Machine-learning estimates, not calculations

Compound & Space group & Case & Method & Remark & Result \\
\hline
3C-SiC & - & H in an interstitial position complexed with vanadium in an interstitial position & estimated HSE06 & shallow levels aren't counted & transition level below conduction band (+2/+1) 1.07 eV \\
ordered Hf$_{0.5}$Zr$_{0.5}$O$_2$ & Pc & Lu-on-Zr substitution complexed with a Sr-on-Hf substitution, ordered alloy structure & estimated HSE06 & - & binding energy (positive if they attract) (Fermi level at the conduction band's bottom) -0.29 eV \\
beta-Si3N4 & P63/m & B on Si's site next to C on Si's site & estimated HSE06 & shallow levels aren't counted & transition level above valence band (-1/-2) 4.54 eV \\
zircon (ZrSiO$_4$) & - & In-on-Si substitution complexed with a Sb-on-Zr substitution & ML-estimated HSE06 & - & binding energy (positive if they attract) (In_Si(-1) + Sb_Zr(+1) → In_Si–Sb_Zr(0)) 0.58 eV \\
β-Ga$_2$O$_3$ & C2/m & B-on-Ga substitution complexed with a Li-on-Ga substitution & estimated HSE06 & - & binding energy (positive if they attract) (B_Ga(0) + Li_Ga(0) → B_Ga–Li_Ga(0)) 0.6 eV \\
monoclinic HfO$_2$ & - & Si-on-O substitution complexed with the O self-interstitial & ML-HSE06 & shallow levels aren't counted & transition level above valence band (-2/-4) 4.3 eV \\
hexagonal La2O3 & P-3m1 & Ga on La's site next to Sn on La's site & ML-estimated HSE06 & - & binding energy (positive if they attract) (Ga_La(0) + Sn_La(+1) → Ga_La–Sn_La(+1)) 0.32 eV \\
cubic In$_2$O$_3$ & - & Fe-on-In substitution complexed with a N-on-O substitution & ML-estimated HSE06 & - & binding energy (positive if they attract) (Fe_In(0) + N_O(+2) → Fe_In–N_O(+2)) 1.24 eV \\